Surrogate-model predictions

surrogate HSE06 run on polar orthorhombic HfO2, I occupying one O site adjacent to an interstitial Cu atom (remark: shallow levels aren't counted) finished: transition level above valence band (+6/+5) = 0.45 eV